Estimates for ideal, clean interfaces

Q: What does ML-r2SCAN+rVV10 give for Ta(100) on Nb2AlC(0001)?
A: The interface separation energy is 4.49 J m⁻².